crystal; symmetry; system; theory; result
Sr3TiO; Pm-3m; (111) surface; ML-DFT (r2SCAN); work function 3.08 eV
Al2RhIr5; Pbam; -; ML-DFT (r2SCAN); formation energy -0.50 eV/atom